Formula  Theory  Remark  Mean nearest-neighbour bond distance [Å]
glassy Y9Mo9P82 (at.%)  ML-DFT (r2SCAN)  a learned potential made the glass  2.455
amorphous Sn18Se64Te18  ML-r2SCAN+rVV10  a learned potential made the glass  2.562
glassy (SiO2)0.765(B2O3)0.111(P2O5)0.086(Li2O)0.037  ML-r2SCAN+rVV10  a learned potential made the glass  1.590
glassy La0.65Al0.35O0.629N0.581  ML-r2SCAN+rVV10  a learned potential made the glass  2.340
glassy In22Sb45Te33 (at.%)  ML-r2SCAN+rVV10  a learned potential made the glass  2.908
amorphous Ni61P29Hf10  ML-DFT (r2SCAN)  a learned potential made the glass  2.510
glassy Si70N26C4 (ρ = 2.309 g/cm³)  ML-r2SCAN+rVV10  a learned potential made the glass  2.092
glassy Sb35P24Se24S17 (at.%)  ML-r2SCAN+rVV10  a learned potential made the glass  2.531